Neural-network predictions for real and hypothetical materials

Task: estimate the ML-r²SCAN result for a-SiO2/a-HfO2 (oxide layer: 75% Sn + 25% C) (remark: a learned potential made the glass; this method failed a lab check; the HfO2 is largely crystalline).
Answer: threshold shift -0.082 V

Q: What does ML-r2SCAN+rVV10 give for amorphous indium zinc gallium oxide (Zn/(In+Zn+Ga) = 0.14, Ga/(In+Zn+Ga) = 0.11) (remark: a learned potential made the glass)?
A: The Young's modulus is 108 GPa.

Task: estimate the ML-r2SCAN+rVV10 result for a Cmcm YSi(111)/Pm-3m TlBr(110) junction (remark: this method failed a lab check).
Answer: work of separation 0.89 J/m²

Q: What does ML-r²SCAN give for Ba3V7C2 (barium vanadium carbide) in R-3m?
A: The shear modulus is 25.7 GPa.

Q: What does ML-DD-RSH-CAM give for a vacancy on the As sublattice in CaTiAs2 (calcium titanium arsenide) in I-42d (remark: further charges may be stable)?
A: The transition level above valence band (0/-1) is 1.35 eV.

Q: What does ML-r²SCAN give for the (100) surface of Rh2Pd2Pt3 intermetallic in C2/m?
A: The work function is 5.07 eV.

Q: What does ML-r²SCAN give for ordered Hg0.4Zn0.6Te in P3221 (at 300 K)?
A: The isotopically pure lattice thermal conductivity is 0.79 W/(m K).

Q: What does ML-r²SCAN give for Zr9Pd9Al2Zn7 in P-6m2?
A: The bulk modulus is 140 GPa.